Crystal & Symmetry & Functional & Remark & Result \\
\hline
LiLa$_{7}$Zn$_{8}$ & Pm-3m & ML-r2SCAN & - & compression modulus 48 GPa \\
InP0.75Sb0.25/ZnSe0.4375Te0.5625 on MgSe(110) & - & ML-HSE06 + spin-orbit coupling & this method failed a lab check & CBO (second layer − the first layer) 0.7 eV \\
ZrInSb & P4/nmm & ML-r2SCAN+rVV10 & - & compression modulus 82 GPa \\
FeNi$_{2}$InC & P4/mmm & ML-r2SCAN & - & formation enthalpy 0.0 eV per atom \\